NaBeH3 (#221), at 300 K
functional: ML-r²SCAN
isochoric heat capacity: 2.28 MJ/(m³ K)

Sr3CaS4 (#65), at 300 K
functional: ML-r2SCAN+rVV10
isochoric heat capacity: 1.48 MJ/(m³ K)

Ca4CrGa2SnO12 (#2), at 300 K
functional: ML-r²SCAN
isochoric heat capacity: 2.90 MJ/(m³ K)

Ba3Bi2TeO9 (#186), at 300 K
functional: ML-r²SCAN
isochoric heat capacity: 2.09 MJ/(m³ K)